Estimated by a model fitted to DFT

estimated r²SCAN+rVV10 predicts that a film of ZrW₂ (100) on Nb₃Si₂ (100) has an ideal work of separation of 4.45 J m-2.
estimated r²SCAN+rVV10 predicts that a film of Pd (110) on MnPt (110) has an ideal work of separation of 3.98 J m-2.